Machine-learning estimates, not calculations

{"formula": "hexagonal MoN (10-10)/cubic CaS (100)", "xc": "ML-predicted r²SCAN+rVV10", "remark": "this method failed a lab check: work of separation", "interfacial work of separation [J/m²]": 0.87}
{"formula": "cubic VN (100)/cubic LuNiSb (100)", "xc": "ML-predicted r²SCAN+rVV10", "remark": "this method failed a lab check: work of separation", "interfacial work of separation [J/m²]": 1.78}
{"formula": "Fm-3m PbSe(110) on Fm-3m SnTe(100)", "xc": "ML-predicted r²SCAN+rVV10", "interfacial work of separation [J/m²]": 0.44}
{"formula": "trigonal Ta2C (0001)/trigonal Mg4Ta2O9 (0001)", "xc": "ML-predicted r²SCAN+rVV10", "remark": "this method failed a lab check: work of separation", "interfacial work of separation [J/m²]": 2.54}
{"formula": "hexagonal Ti (0001)/stannite Cu2CdSnTe4 (101)", "xc": "ML-predicted r²SCAN+rVV10", "remark": "this method failed a lab check: work of separation", "interfacial work of separation [J/m²]": 2.84}
{"formula": "orthorhombic BaPbO3 (121)/cubic MgRh2O4 (110)", "xc": "ML-predicted r²SCAN+rVV10", "interfacial work of separation [J/m²]": 2.54}
{"formula": "fcc Pt (111)/monoclinic HfZrO4 (102) [ferroelectric hafnia (210)]", "xc": "ML-predicted r²SCAN+rVV10", "remark": "this method failed a lab check: work of separation", "interfacial work of separation [J/m²]": 1.52}
{"formula": "Cmcm Pd3S(001) on Pm-3m CoAl(110)", "xc": "ML-predicted r²SCAN+rVV10", "interfacial work of separation [J/m²]": 2.74}
{"formula": "body-centered tetragonal In (001)/tetragonal Ta2Si (101)", "xc": "ML-predicted r²SCAN+rVV10", "interfacial work of separation [J/m²]": 2.39}
{"formula": "cubic BaMoO3 (100)/orthorhombic BiInO3 (110)", "xc": "ML-predicted r²SCAN+rVV10", "remark": "this method failed a lab check: work of separation", "interfacial work of separation [J/m²]": 1.54}
{"formula": "rhombohedral NaNO3 (10-14)/tetragonal BaMoO4 (112)", "xc": "ML-predicted r²SCAN+rVV10", "interfacial work of separation [J/m²]": 0.51}
{"formula": "K-terminated KMgF3 (001)/RuAl (110) interface", "xc": "ML-predicted r²SCAN+rVV10", "remark": "this method failed a lab check: a work of adhesion's change between two substrates", "interfacial work of separation [J/m²]": 0.25}